compound & space group & system & functional & remark & result \\
\hline
Ta5Re3 & Im-3m & - & ML-r2SCAN & - & ΔE$_{f}$ -0.41 eV/atom \\
LaZnWO$_{7}$ & #1 & - & ML-r²SCAN+rVV10 & - & m$_{h}$ 8.8 m₀ \\
Hf$_{2}$N$_{2}$Te & #194 & carbon on the nitrogen site (C$_{N}$) & ML-HSE06 & further charges may be stable & acceptor ionization energy (0/-1) 0.06 eV \\
cubic Si(110) covered by monoclinic Bi$_{2}$Se$_{3}$O$_{10}$(110) & - & - & ML-r²SCAN+rVV10 with HSE06 band edges & - & barrier height for holes going from Bi$_{2}$Se$_{3}$O$_{10}$ to Si -2.83 eV \\
ordered LaTe$_{0.25}$S$_{0.75}$ & #194 & neutral sulfur vacancy (V$_{S}$), S-rich & ML-r²SCAN+rVV10 & - & defect formation enthalpy ΔH$_{f}$ 5.25 eV \\
BaPa$_{2}$N$_{4}$(100) & #227 & - & ML-r2SCAN & - & E$_{surf}$ 0.96 J m-2 \\
Sr$_{3}$SnI$_{2}$ & #71 & - & ML-r²SCAN+rVV10 & - & estimated VBM–CBM gap 0.05 eV \\
Sr$_{5}$La$_{8}$Lu$_{2}$Mn$_{4}$O$_{23}$ & #2 & - & ML-r²SCAN+U & - & CBM effective mass 2.62 m₀ \\
PdAu$_{2}$(031) & #71 & - & ML-r2SCAN & - & E$_{vac}$ − E$_{F}$ 5.25 eV \\
InAsTe & #62 & - & ML-r²SCAN+rVV10 & - & m$_{h}$ 0.54 m₀ \\
Y$_{10}$In$_{3}$P$_{3}$(11-20) & #189 & - & ML-r²SCAN+rVV10 & - & E$_{surf}$ 1.35 J m-2 \\
AcZrNbO$_{6}$ & #163 & - & ML-r2SCAN & without LO-TO splitting & ω$_{max}$(Γ) 723 cm⁻¹ \\
Hf$_{4}$Ta$_{13}$ReB$_{12}$As$_{24}$ & #64 & - & ML-r2SCAN & - & estimated VBM–CBM gap 0.00 eV \\
BiCo$_{3}$O$_{8}$ & #76 & - & ML-r²SCAN+U and HSE06 & - & high-frequency dielectric constant ε$_{∞}$ 7.36 \\
Fe(VPb$_{4}$N$_{4}$)$_{2}$·2H$_{2}$O & #122 & - & ML-r²SCAN+rVV10 & - & m$_{h}$ 3.4 m₀ \\
Pt$_{3}$Sn(111)/LiF(110) interface & - & - & ML-r²SCAN+rVV10 with HSE06 band edges & - & n-type Schottky barrier height 6.30 eV \\